| crystal | symmetry | case | theory | remark | result |
|---|---|---|---|---|---|
| AlCoCa2PO3 | P4/nmm, tetragonal | Al–Ca antisite pair, charge: 0 | ML-r2SCAN | - | E_f (close antisite pair) 4.2 eV |
| Ca2CoGeO6 | P21/c | neutral O vacancy, O-rich | ML-r2SCAN | - | formation enthalpy 1.6 eV |
| amorphous Y0.83Nb0.17O1.67 | - | - | ML-r2SCAN | a learned potential made the glass | static dielectric constant ε0 20 |
| Nb5TaK6O18 | Pmm2, orthorhombic | O_i | ML-r2SCAN with HSE06 band edges | further charges may be stable | (+/0) defect level above the top of the valence band 1.2 eV |
| tetragonal LaOF(100)/orthorhombic Si2N2O(100) heterointerface | - | - | ML-r2SCAN+rVV10 with HSE06 band edges | - | VBO (film relative to the substrate) 1.2 eV |
| cubic Ag3PO4(100)/cubic TaN(100), lattice match 2 | - | - | ML-r2SCAN+rVV10 | this method failed a lab check | ideal work of separation 2.5 J/m2 |
| TaCo5NiB2W | I4_1md, tetragonal | - | ML-r2SCAN | - | modulus of rigidity 139 GPa |
| TaHf2YB2(10-11) | P6/mmm, hexagonal | - | ML-r2SCAN | - | surface energy γ 2.1 J/m2 |